Rough figures, taken from calculations and perturbed at random

Task: estimate the approximate HSE06 result for Ti at a site normally held by Al and Ga substituting for Al on neighbouring sites in alpha-Al2O3.
Answer: ε(-1/-3) above the valence band maximum 7.94 eV